Machine-learning estimates, not calculations

compound; method; work of separation [J/m²]
body-centered cubic Li(110) on top of MgCu2-type ScNi₂(111); surrogate r2SCAN+rVV10; 2.2
Fm-3m KI(110) on R-3m Ba3V2O8(0001); surrogate r2SCAN+rVV10; 0.4